Surrogate-model predictions

Within ML-predicted r²SCAN+rVV10, Ibam Ti6Ge5(010) on Cmcm HfSi2(010) is found to have a work per unit area to separate the interface into two free surfaces of 3.1 J/m2.
Fd-3m Ca2Ta2O7(110) on P42/mmc PtS(101) was studied in ML-predicted r²SCAN+rVV10, where its work per unit area to separate the interface into two free surfaces equals 0.49 J/m2.
a Zn(101̄0)/Ir(110) junction was studied in ML-predicted r²SCAN+rVV10, where its work per unit area to separate the interface into two free surfaces equals 4.15 J/m2.
P-3m1 Ti2O(01-11) on Pnma Sn2S3(001) was studied in ML-predicted r²SCAN+rVV10 (remark: this method failed a lab check: work of separation), where its work per unit area to separate the interface into two free surfaces equals 2.41 J/m2.
a ZrTe(112̄0)/SnO₂(100) junction was studied in ML-predicted r²SCAN+rVV10 (remark: this method failed a lab check: work of separation), where its work per unit area to separate the interface into two free surfaces equals 2.58 J/m2.
a LaRu₂(110)/Hf₅Ge₃(101̄0) junction was studied in ML-predicted r²SCAN+rVV10, where its work per unit area to separate the interface into two free surfaces equals 4.94 J/m2.
Within ML-predicted r²SCAN+rVV10, P-6m2 WN(10-10) on I4/mcm Mo2B(001) is found to have a work per unit area to separate the interface into two free surfaces of 3.56 J/m2.
Within ML-predicted r²SCAN+rVV10, a BaSb₂O₆(101̄1)/Cu₃NbS₄(110) junction is found to have a work per unit area to separate the interface into two free surfaces of 0.74 J/m2.
P63/mmc Cr2AlC(10-10) on P4/mmm PdHg(110) was studied in ML-predicted r²SCAN+rVV10, where its work per unit area to separate the interface into two free surfaces equals 1.66 J/m2.
Pm-3m SrHg(100) on Fd-3m Si(110) was studied in ML-predicted r²SCAN+rVV10 (remark: this method failed a lab check: work of separation), where its work per unit area to separate the interface into two free surfaces equals 2.07 J/m2.
a V₃B₄(110)/Co₂Al₉(001) junction was studied in ML-predicted r²SCAN+rVV10, where its work per unit area to separate the interface into two free surfaces equals 3.73 J/m2.
Within ML-predicted r²SCAN+rVV10, R3m Sb2TeSe2(0001) on Ibam Ba2ZnSb2(110) is found to have a work per unit area to separate the interface into two free surfaces of 0.39 J/m2.
Within ML-predicted r²SCAN+rVV10, a Mo(100)/YNiBi(110) junction (remark: this method failed a lab check: work of separation) is found to have a work per unit area to separate the interface into two free surfaces of 2.82 J/m2.
P4/mmm PdHg(101) on R-3c Ga2O3(01-12) was studied in ML-predicted r²SCAN+rVV10 (remark: this method failed a lab check: work of separation), where its work per unit area to separate the interface into two free surfaces equals 0.97 J/m2.
Within ML-predicted r²SCAN+rVV10, a Nb₃Te₄(101̄0)/YB₂(101̄0) junction is found to have a work per unit area to separate the interface into two free surfaces of 2.62 J/m2.
Within ML-predicted r²SCAN+rVV10, a W₅Si₃(110)/Ca₃PN(110) junction (remark: this method failed a lab check: work of separation) is found to have a work per unit area to separate the interface into two free surfaces of 2.03 J/m2.